Machine-learning estimates, not calculations

According to ML-estimated r2SCAN+rVV10, rhombohedral Ni₃C(101̄4) on an orthorhombic BaPd(010) substrate has a work of separation of 2.01 J/m².